formula, theory, remark, unrelaxed work of separation [J/m²]
film of NbW on amorphous HfO2, ML-DFT (r2SCAN), a learned potential made the glass, 3.05
"film of Mo3Nb on amorphous ZrO2, with 2 interfacial O atoms per nm²", ML-DFT (r2SCAN), a learned potential made the glass, 3.19
film of NbRu on amorphous SiO2, ML-DFT (r2SCAN), a learned potential made the glass, 1.66
film of CrSi3 on amorphous SiO2, ML-DFT (r2SCAN), a learned potential made the glass, 0.51
film of crystalline Ti on amorphous HfSiO4, ML-DFT (r2SCAN), a learned potential made the glass, 3.61
film of crystalline Si3Pd on amorphous ZrO2, ML-DFT (r2SCAN), a learned potential made the glass, 2.10
film of crystalline Ir3W on amorphous ZrO2, ML-DFT (r2SCAN), a learned potential made the glass, 2.48
BaW on amorphous ZrO2, ML-DFT (r2SCAN), a learned potential made the glass, 2.58
crystalline Hf3WN4 on amorphous Al2O3 with 7 O/nm² between them, ML-DFT (r2SCAN), a learned potential made the glass, 4.44
film of Pb3Be on amorphous Al2O3, ML-DFT (r2SCAN), a learned potential made the glass, 0.60
film of V3Ba on amorphous SiO2, ML-DFT (r2SCAN), a learned potential made the glass, 2.18
film of largely disordered LaNb on amorphous HfO2, ML-DFT (r2SCAN), a learned potential made the glass, 3.43
film of Ir3Rh on amorphous SiO2, ML-DFT (r2SCAN), a learned potential made the glass, 0.57
film of Zr3Ga on amorphous HfO2, ML-DFT (r2SCAN), a learned potential made the glass, 3.24
Zr3Ba on amorphous HfO2, ML-DFT (r2SCAN), a learned potential made the glass, 2.48
"film of ReZr on amorphous ZrO2, with 7 interfacial O atoms per nm²", ML-DFT (r2SCAN), a learned potential made the glass, 3.49
IrIn on amorphous ZrO2, ML-DFT (r2SCAN), a learned potential made the glass, 0.76
crystalline HfN on amorphous HfO2, ML-DFT (r2SCAN), a learned potential made the glass, 2.78
"film of NiTl on amorphous HfO2, with 4.5 interfacial O atoms per nm²", ML-DFT (r2SCAN), a learned potential made the glass, 1.68
film of Ru3Os on amorphous ZrO2, ML-DFT (r2SCAN), a learned potential made the glass, 2.15
film of PbSn on amorphous ZrO2, ML-DFT (r2SCAN), a learned potential made the glass, 0.32
crystalline Ni3Ru on amorphous Al2O3 with 7 O/nm² between them, ML-DFT (r2SCAN), a learned potential made the glass, 1.66
"film of Os3Hf on amorphous Al2O3, with 4.5 interfacial O atoms per nm²", ML-DFT (r2SCAN), a learned potential made the glass, 2.77
film of In3Bi on amorphous Al2O3, ML-DFT (r2SCAN), a learned potential made the glass, 0.38
film of crystalline Ti3MoC4 on amorphous SiO2, ML-DFT (r2SCAN), a learned potential made the glass, 0.64
"film of crystalline Ir3Tc on amorphous Al2O3, with 7 interfacial O atoms per nm²", ML-DFT (r2SCAN), a learned potential made the glass, 1.44
film of crystalline HfTaC2 on amorphous HfO2, ML-DFT (r2SCAN), a learned potential made the glass, 2.04
film of Os3Sr on amorphous Al2O3, ML-DFT (r2SCAN), a learned potential made the glass, 1.76
film of TiGa on amorphous Al2O3, ML-DFT (r2SCAN), a learned potential made the glass, 1.48
film of Mo3Be on amorphous Al2O3, ML-DFT (r2SCAN), a learned potential made the glass, 2.33
film of RuTi on amorphous Al2O3, ML-DFT (r2SCAN), a learned potential made the glass, 2.86
Si3W on amorphous ZrO2, ML-DFT (r2SCAN), a learned potential made the glass, 1.76